Properties predicted by machine learning for possibly hypothetical materials (not simulated directly)

When the trigonal V6C5(10-12)/TaN(11-20) (P-62m) interface is calculated with ML-r2SCAN+rVV10, the minimum atom–atom distance between film and substrate is 1.8 Å.
When the cubic V3Sn(110)/cubic PtAl(100) interface is calculated with ML-r2SCAN+rVV10, the minimum atom–atom distance between film and substrate is 2.4 Å.
When F-43m CdTe(100) on R-3m PtTe(0001) is calculated with ML-r2SCAN+rVV10, the minimum atom–atom distance between film and substrate is 3.1 Å.
When Fm-3m Co2FeAl(111) on F-43m TbNiSb(100) is calculated with ML-r2SCAN+rVV10, the minimum atom–atom distance between film and substrate is 2.3 Å.
When the α-W(110)/cubic Xe(100) interface is calculated with ML-r2SCAN+rVV10, the minimum atom–atom distance between film and substrate is 3.8 Å.
We ran ML-r2SCAN+rVV10 on Im-3m Li(110) on R-3 MgPdF6(01-12) and found that its minimum atom–atom distance between film and substrate is 1.8 Å.
When the rhombohedral YOF(0001)/vacancy-ordered double perovskite Cs2ZrCl6(110) interface is calculated with ML-r2SCAN+rVV10, the minimum atom–atom distance between film and substrate is 2.9 Å.
When the cubic BaSe(100)/cubic PbSe(100) interface, lattice match 2 is calculated with ML-r2SCAN+rVV10, the minimum atom–atom distance between film and substrate is 3.1 Å.
We ran ML-r2SCAN+rVV10 on the tetragonal Zr2Ni(211)/rhombohedral TlBiS2(10-14) interface, lattice match 2 and found that its minimum atom–atom distance between film and substrate is 2.3 Å.
When P63/mmc V2AlC(0001) on Pbam Ru5Si3(010) is calculated with ML-r2SCAN+rVV10, the minimum atom–atom distance between film and substrate is 2.4 Å.
We ran ML-r2SCAN+rVV10 on the cubic Yb(110)/hexagonal WC(11-20) interface and found that its minimum atom–atom distance between film and substrate is 2.4 Å.
When the mullite-type Bi2Al4O9(001)/cubic GaAs(110) interface is calculated with ML-r2SCAN+rVV10, the minimum atom–atom distance between film and substrate is 1.9 Å.
When the spinel Mg2GeO4(110)/defect chalcopyrite ZnIn2Te4(100) interface is calculated with ML-r2SCAN+rVV10, the minimum atom–atom distance between film and substrate is 2.0 Å.
When the InSe(0001) (P63/mmc)/tetragonal HfO2(101) interface is calculated with ML-r2SCAN+rVV10, the minimum atom–atom distance between film and substrate is 3.1 Å.
We ran ML-r2SCAN+rVV10 on the cubic CoAl2O4(110)/hexagonal ZnO(11-20) interface and found that its minimum atom–atom distance between film and substrate is 1.8 Å.
We ran ML-r2SCAN+rVV10 on the CsCl-type YbIn(110)/tetragonal Nb4O5(100) interface and found that its minimum atom–atom distance between film and substrate is 2.2 Å.
We ran ML-r2SCAN+rVV10 on Fm-3m CoSi2(111) on Fm-3m Xe(111) and found that its minimum atom–atom distance between film and substrate is 3.8 Å.
When the tetragonal ZrAl3(001)/perovskite Ti3AlN(110) interface, lattice match 3 is calculated with ML-r2SCAN+rVV10, the minimum atom–atom distance between film and substrate is 2.6 Å.
When the trigonal Sc2C(0001)/hexagonal SrAs(10-10) interface is calculated with ML-r2SCAN+rVV10, the minimum atom–atom distance between film and substrate is 2.8 Å.
When Pbcn V2C(010) on F-43m HfPdSn(110) is calculated with ML-r2SCAN+rVV10, the minimum atom–atom distance between film and substrate is 2.1 Å.
We ran ML-r2SCAN+rVV10 on the InSe(0001) (P63/mmc)/rhombohedral GeSb2Te4(0001) interface and found that its minimum atom–atom distance between film and substrate is 3.7 Å.
When Cmcm ScSi(010) on P-4m2 AlInP2(100) [zincblende (110)] is calculated with ML-r2SCAN+rVV10, the minimum atom–atom distance between film and substrate is 2.5 Å.
When Im-3m Ta(100) on C2/m HgCdO2(100) is calculated with ML-r2SCAN+rVV10, the minimum atom–atom distance between film and substrate is 2.0 Å.
We ran ML-r2SCAN+rVV10 on the cubic NdSe(100)/cubic BeS(110) interface and found that its minimum atom–atom distance between film and substrate is 2.8 Å.
When the fcc Co(110)/rock-salt ThP(100) interface is calculated with ML-r2SCAN+rVV10, the minimum atom–atom distance between film and substrate is 2.3 Å.
When Fd-3m Bi2Ru2O7(111) on I4/m Ba2CaWO6(112) is calculated with ML-r2SCAN+rVV10, the minimum atom–atom distance between film and substrate is 2.0 Å.
When the rhombohedral Sb2Te3(0001)/hexagonal CdS(10-10) interface is calculated with ML-r2SCAN+rVV10, the minimum atom–atom distance between film and substrate is 3.1 Å.
When Pnma Ni2Ge(001) on Aem2 Bi2TeO5(100) is calculated with ML-r2SCAN+rVV10, the minimum atom–atom distance between film and substrate is 1.9 Å.
We ran ML-r2SCAN+rVV10 on the hexagonal MoTe2(0001)/antifluorite Na2O(111) interface and found that its minimum atom–atom distance between film and substrate is 3.2 Å.
When the tetragonal Sn(100)/cubic GeTe(100) interface is calculated with ML-r2SCAN+rVV10, the minimum atom–atom distance between film and substrate is 2.9 Å.
We ran ML-r2SCAN+rVV10 on the rock-salt NiO(100)/eulytite-type Bi4Ge3O12(110) interface and found that its minimum atom–atom distance between film and substrate is 2.0 Å.
We ran ML-r2SCAN+rVV10 on the orthorhombic PdSi(101)/mullite-type Bi2Al4O9(010) interface and found that its minimum atom–atom distance between film and substrate is 1.7 Å.